Estimated by a model fitted to DFT

ML-predicted HSE06 gives a complex of an Al_Si substitution and Ga replacing a Si atom in Si2N2O (Cmc21) a binding energy of the pair in charge state 0 of 0.4 eV.
ML-estimated HSE06 predicts that a single W atom replacing Ga adjacent to substitutional Sc on the Ga site in zinc-blende GaSb has a binding energy (Fermi level at the conduction band's bottom) of 0.09 eV.
estimated HSE06 predicts that In on the Ga site next to a missing Ga atom in wurtzite GaN (P63mc) has a binding energy of the pair in charge state -3 of 0.09 eV.
surrogate HSE06 predicts that Be substituting for Si paired with C on the O sublattice at nearest-neighbour distance in α-quartz SiO2 has a fixed-charge binding energy (q = -4) of -3.37 eV.
estimated HSE06 predicts that a vacancy left by a missing C atom as a nearest neighbour of a single Se atom replacing Si in 4H-SiC has an energy gain upon Se_Si(0) + v_C(-1) → Se_Si–v_C(-1) of 3.73 eV.
ML-estimated HSE06 predicts that an iron interstitial beside nitrogen on the oxygen site in α-Al2O3 has a binding energy when E_F lies at the valence band's top of -2.28 eV.
ML-HSE06 gives Nb replacing a Ti atom beside a Cl_O substitution in rutile (TiO2) a binding energy for all-neutral constituents of -0.07 eV.
ML-predicted HSE06 gives the Lu_Hf-Hf_i pair in monoclinic HfO2 a binding energy associated with Lu_Hf(-1) + Hf_i(+2) → Lu_Hf–Hf_i(+1) of 0.79 eV.
estimated HSE06 gives a nearest-neighbor pair of Te in place of one O atom and Sc replacing a Zr atom in monoclinic ZrO2 a charge-conserving binding energy for Sc_Zr(-1) + Te_O(+4) → Sc_Zr–Te_O(+3) of 1.67 eV.
surrogate HSE06 predicts that the C_Ge-K_Ge complex in diamond-cubic Ge (Fd-3m) has a binding energy with pair and constituents neutral of 1.27 eV.
ML-estimated HSE06 gives interstitial Cu next to interstitial O in β-Ga2O3 a binding energy, neutral complex from neutral partners of 1.89 eV.
ML-HSE06 gives the nearest-neighbour pair of Zn on the Sn sublattice and F occupying one O site in alpha-SnO (P4/nmm) a complex binding energy, F_O(+1) + Zn_Sn(-2) → F_O–Zn_Sn(-1) of 0.69 eV.
ML-predicted HSE06 gives an extra Co atom between lattice sites in the first coordination shell of a single Co interstitial in diamond cubic Si (Fd-3m) a fixed-charge binding energy (q = +2) of -0.26 eV.
ML-estimated HSE06 predicts that a potassium interstitial beside an extra, interstitial carbon atom in zinc-blende GaAs has a pair binding energy (C_i(0) + K_i(+1) → C_i–K_i(+1)) of 0.49 eV.
surrogate HSE06 predicts that indium replacing a silicon atom paired with zirconium substituting for silicon in β-Si3N4 has a defect-pair binding energy for In_Si(-1) + Zr_Si(-1) → In_Si–Zr_Si(-2) of -0.54 eV.
ML-HSE06 predicts that a complex of Mo substituting for Ge and substitutional N on the O sublattice in quartz-type GeO2 has a charge-conserving binding energy for Mo_Ge(0) + N_O(-1) → Mo_Ge–N_O(-1) of 0.48 eV.
surrogate HSE06 gives a P_Te substitution beside F in place of one Te atom in sphalerite ZnTe a pair binding energy (F_Te(-1) + P_Te(-1) → F_Te–P_Te(-2)) of -0.04 eV.
ML-HSE06 predicts that a Hf atom occupying a Ca site beside a C_F substitution in cubic CaF2 has a reaction energy gain for C_F(0) + Hf_Ca(+2) → C_F–Hf_Ca(+2) of 1.21 eV.
ML-HSE06 gives gallium at an aluminum site beside arsenic on the nitrogen site in wurtzite AlN (P63mc) a binding energy, neutral complex from neutral partners of 0.14 eV.
ML-estimated HSE06 predicts that a Cl interstitial beside a Ge_B substitution in cubic BAs has a binding energy (positive if they attract) (between neutral defects) of 1.33 eV.
estimated HSE06 predicts that B on Zn's site next to a vacancy of O in InGaZnO4 (P2/m) (an ordered alloy) has an energy released by the reaction B_Zn(+1) + v_O(+2) → B_Zn–v_O(+3) of 0.16 eV.
ML-HSE06 predicts that the first-neighbour pair formed by one P atom in place of a host Si atom and the S_O substitutional defect in zircon-type HfSiO4 has a binding energy (positive if they attract) (Fermi level at the valence band's top) of -1.15 eV.
ML-predicted HSE06 gives the H interstitial next to P at a site normally held by Mo in 2H-MoS2 a pair binding energy for a Fermi level at mid-gap of 1.44 eV.
ML-HSE06 gives the P-on-N substitution in the first coordination shell of a single F atom replacing N in c-BN a complex binding energy, F_N(-2) + P_N(0) → F_N–P_N(-2) of 1.1 eV.